Estimates, from a fitted model

For each compound: ML-estimated band gap [electronvolts]; ML-estimated mean atomic volume [Å³]; ML-estimated linear thermal expansion coefficient [10⁻⁶/K]; ML-estimated bulk modulus B [GPa]
cesium potassium chromium oxide CsKCr2O7: 2.31 18.02 27.9 19.4
Sr2Zn0.88TeNi0.12O6: 4.09 12.53 11.9 141
Ag3SBr0.54I0.46: 1.03 22.7 21.8 44.2
zirconium hafnium selenide Zr0.8Hf0.2Se2: 1.00 25.0 13.6 36.1
Mg5P3O12F: 8.28 10.93 10.7 108
HfAg2Te2O6F2: 3.08 14.63 15.3 50
Si2H6C3F4: 7.43 11.31 28.3 9.4
RbGaS3: 2.81 26.7 22.5 20.5